{"compound": "BiZn2O2(NbO4)", "space_group": "Cmc21", "method": "ML-DFT (r2SCAN)", "highest LO frequency of the IR-active modes [1/cm]": 908}
{"compound": "Sr5CaIn2As5P", "space_group": "Pc", "method": "ML-r2SCAN and r2SCAN+rVV10", "highest LO frequency of the IR-active modes [1/cm]": 283}
{"compound": "tetragonal BaRb2F4", "space_group": "I4/mmm", "method": "ML-r2SCAN+U and HSE06", "highest LO frequency of the IR-active modes [1/cm]": 364}
{"compound": "tetragonal InZn2CuS4", "space_group": "I-42m", "method": "ML-DFT (r2SCAN)", "highest LO frequency of the IR-active modes [1/cm]": 347}
{"compound": "Ag2SnF6", "space_group": "C2/m", "method": "ML-r2SCAN and HSE06", "highest LO frequency of the IR-active modes [1/cm]": 597}
{"compound": "tetragonal Sn2Cu2BaO7", "space_group": "I4/mmm", "method": "ML-DFT (r2SCAN)", "highest LO frequency of the IR-active modes [1/cm]": 697}
{"compound": "hexagonal Ba3AcO7P", "space_group": "P63mc", "method": "ML-DFT (r2SCAN)", "highest LO frequency of the IR-active modes [1/cm]": 1014}
{"compound": "trigonal Ca2ZnTe3", "space_group": "P-3m1", "method": "ML-r2SCAN+rVV10 and r2SCAN", "highest LO frequency of the IR-active modes [1/cm]": 233}
{"compound": "α-Al2Ca3N4", "method": "ML-DFT (r2SCAN)", "highest LO frequency of the IR-active modes [1/cm]": 804}
{"compound": "monoclinic Bi4Al4CaBaO14", "space_group": "C2/c", "method": "ML-DFT (r2SCAN)", "highest LO frequency of the IR-active modes [1/cm]": 919}
{"compound": "monoclinic ScBr3", "space_group": "C2/m", "method": "ML-r2SCAN+rVV10 and r2SCAN", "highest LO frequency of the IR-active modes [1/cm]": 313}
{"compound": "AgGaSeS", "space_group": "I212121", "method": "ML-DFT (r2SCAN)", "highest LO frequency of the IR-active modes [1/cm]": 354}
{"compound": "trigonal GaCaIO6", "space_group": "P-31c", "method": "ML-DFT (r2SCAN)", "highest LO frequency of the IR-active modes [1/cm]": 745}
{"compound": "monoclinic MnSrTeO6", "space_group": "C2", "method": "ML-r2SCAN+U and HSE06", "highest LO frequency of the IR-active modes [1/cm]": 739}
{"compound": "orthorhombic Sc2S3", "space_group": "Cmc21", "method": "ML-r2SCAN and r2SCAN+rVV10", "highest LO frequency of the IR-active modes [1/cm]": 423}
{"compound": "RbHSO4", "space_group": "P21/c", "method": "ML-DFT (r2SCAN)", "highest LO frequency of the IR-active modes [1/cm]": 3063}
{"compound": "rhombohedral CrLuGd2O6", "space_group": "R3", "method": "ML-r2SCAN+U and HSE06", "highest LO frequency of the IR-active modes [1/cm]": 673}
{"compound": "Lu2Si2O7", "space_group": "P43212", "method": "ML-r2SCAN and HSE06", "highest LO frequency of the IR-active modes [1/cm]": 1112}
{"compound": "monoclinic Sc2Ca3N4", "space_group": "P21/c", "method": "ML-DFT (r2SCAN)", "highest LO frequency of the IR-active modes [1/cm]": 707}
{"compound": "triclinic Hg2CaF6", "space_group": "P-1", "method": "ML-r2SCAN+rVV10 and HSE06", "highest LO frequency of the IR-active modes [1/cm]": 457}
{"compound": "BiP3O9", "space_group": "C2221", "method": "ML-DFT (r2SCAN)", "highest LO frequency of the IR-active modes [1/cm]": 1355}
{"compound": "Ba3Y4O9", "space_group": "R-3", "method": "ML-DFT (r2SCAN)", "highest LO frequency of the IR-active modes [1/cm]": 642}
{"compound": "orthorhombic MnP2Se6", "space_group": "C2221", "method": "ML-r2SCAN+rVV10 and HSE06", "highest LO frequency of the IR-active modes [1/cm]": 494}
{"compound": "rhombohedral La3Mg4V2Si3Bi3O24", "space_group": "R3", "method": "ML-DFT (r2SCAN)", "highest LO frequency of the IR-active modes [1/cm]": 1040}
{"compound": "monoclinic TiLuLaCaO6", "space_group": "Pc", "method": "ML-r2SCAN+U and HSE06", "highest LO frequency of the IR-active modes [1/cm]": 724}
{"compound": "monoclinic HgMg2Te3", "space_group": "Cc", "method": "ML-r2SCAN and r2SCAN+rVV10", "highest LO frequency of the IR-active modes [1/cm]": 281}
{"compound": "monoclinic BaIn2P4O14", "space_group": "C2/c", "method": "ML-DFT (r2SCAN)", "highest LO frequency of the IR-active modes [1/cm]": 1260}
{"compound": "rhombohedral PrH3Co3O6", "space_group": "R3m", "method": "ML-DFT (r2SCAN)", "highest LO frequency of the IR-active modes [1/cm]": 3315}
{"compound": "Sc2Se2O", "space_group": "Imm2", "method": "ML-r2SCAN and r2SCAN+rVV10", "highest LO frequency of the IR-active modes [1/cm]": 632}
{"compound": "orthorhombic Ti2Ba3O7", "space_group": "Fmm2", "method": "ML-DFT (r2SCAN)", "highest LO frequency of the IR-active modes [1/cm]": 691}
{"compound": "tetragonal CdAg2GeS4", "space_group": "I-42m", "method": "ML-DFT (r2SCAN)", "highest LO frequency of the IR-active modes [1/cm]": 395}
{"compound": "Sr2Be2O7", "space_group": "Imma", "method": "ML-DFT (r2SCAN)", "highest LO frequency of the IR-active modes [1/cm]": 1118}